Task: estimate the ML-DFT-r2SCAN result for hexagonal Ca3NiSc3Ge2 [No. 189].
Answer: reflectivity (450 nm) 44 %

Task: estimate the ML-DFT-r2SCAN result for orthorhombic BaRh2GaSi [No. 31].
Answer: reflectivity (450 nm) 46 %

Q: What does ML-DFT-r2SCAN give for rhombohedral HfSc4Sb2N3 [No. 160]?
A: The reflectivity (450 nm) is 43 %.

Q: What does ML-DFT-r2SCAN give for tetragonal Y2Pd2Ag [No. 127]?
A: The reflectivity (450 nm) is 44 %.

Task: estimate the ML-r²SCAN+rVV10 result for tetragonal BaPdZnSb2 [No. 129].
Answer: reflectivity (450 nm) 45 %

Q: What does ML-r²SCAN+rVV10 give for tetragonal VGa2Al [No. 119]?
A: The reflectivity (450 nm) is 53 %.

Task: estimate the ML-DFT-r2SCAN result for Sr5Ga5Si [P-6m2].
Answer: reflectivity (450 nm) 52 %

Q: What does ML-DFT-r2SCAN give for orthorhombic Ca6Mg5Sn [No. 71]?
A: The reflectivity (450 nm) is 58 %.

Task: estimate the ML-DFT-r2SCAN result for orthorhombic TiAgIn [No. 63].
Answer: reflectivity (450 nm) 52 %

Task: estimate the ML-DFT-r2SCAN result for ZrAg2Au [I-4m2].
Answer: reflectivity (450 nm) 40 %

Task: estimate the ML-DFT-r2SCAN result for orthorhombic Nb6W5Pt [No. 71].
Answer: reflectivity (450 nm) 56 %

Task: estimate the ML-DFT-r2SCAN result for tetragonal Sr2AuGa3Al4 [No. 115].
Answer: reflectivity (450 nm) 60 %

Q: What does ML-DFT-r2SCAN give for tetragonal Ba2YPt4Zn3 [No. 115]?
A: The reflectivity (450 nm) is 41 %.

Q: What does ML-DFT-r2SCAN give for monoclinic Pd6AgCu5 [No. 10]?
A: The reflectivity (450 nm) is 55 %.

Task: estimate the ML-DFT-r2SCAN result for trigonal Ba2PdCuCo4 [No. 162].
Answer: reflectivity (450 nm) 47 %

Q: What does ML-DFT-r2SCAN give for tetragonal YDy4Mg [No. 123]?
A: The reflectivity (450 nm) is 54 %.

Task: estimate the ML-DFT-r2SCAN result for Nb4In2CN [P-3m1].
Answer: reflectivity (450 nm) 51 %

Q: What does ML-DFT-r2SCAN give for cubic Ti3LiAl2N [No. 227]?
A: The reflectivity (450 nm) is 47 %.

Q: What does ML-DFT-r2SCAN give for Sc3ZrRh2Ga3 [Fmmm]?
A: The reflectivity (450 nm) is 49 %.

Q: What does ML-DFT-r2SCAN give for monoclinic Mg3InNiPt2Au12 [No. 11]?
A: The reflectivity (450 nm) is 57 %.

Q: What does ML-DFT-r2SCAN give for monoclinic Zr2TiAu6 [No. 12]?
A: The reflectivity (450 nm) is 47 %.

Q: What does ML-DFT-r2SCAN give for tetragonal GaSi3Pd4Ru19Au2 [No. 123]?
A: The reflectivity (450 nm) is 68 %.

Q: What does ML-DFT-r2SCAN give for Ag3Au2As [Cmcm]?
A: The reflectivity (450 nm) is 57 %.

Task: estimate the ML-DFT-r2SCAN result for SnPdGe4 [R-3m].
Answer: reflectivity (450 nm) 63 %